Approximate values from a learned model.

ML-r²SCAN predicts that V6BNi [Pm-3] has a B0 of 220 GPa.